Estimates, from a fitted model

ML-estimated formation enthalpy [eV/atom]
Rb$_{4}$SeO$_{2}$F$_{4}$ is -2.29
PbNi$_{3}$ is -0.01
O4 Ru1 Sb1 is -1.36
Be$_{5}$Si is 0.01
NaCu$_{2}$Se$_{2}$ is -0.55
Ba$_{0.99}$Sr$_{0.01}$ZnO$_{2.979}$ is -1.95
Br$_{3}$PbTl is -0.96
TlAg2S2 is -0.19
Co$_{2}$Dy$_{2}$Te$_{7}$ is -0.78
erbium trihydride is -0.62
CuPt4 is -0.04
Ba$_{0.06}$Sr$_{1.94}$Pb [Pnma, orthorhombic] is -0.62
GaAgH$_{4}$ is 0.13
FeCO2 [P21/c] is -1.17
Ba6In2GeSe5S2 is -1.72
Si$_{2}$Se$_{3}$ is -0.51
KSbO$_{2}$ is -1.68
AlTmP$_{2}$ is -1.18
Cr$_{2}$Te$_{4}$Pt is -0.38
ditungsten nitride is -0.18
Rb2NaLaCl6 is -2.44
C$_{6}$Br$_{6}$ is 0.10
Cd7Ag2P4I6 is -0.40
CoGaB$_{4}$ is -0.19
Zn0.31Co0.69O is -1.43
EuCd2I6 is -1.10
Ag0.0067Ir0.6633Se2 is -0.38
IrC$_{4}$O$_{4}$ is -0.68
PCNCl$_{4}$ is -0.34
Ni0.481Zn0.7542Fe1.7598O4 is -1.69
vanadium antimonide is -0.22
SiNiO$_{3}$ is -2.38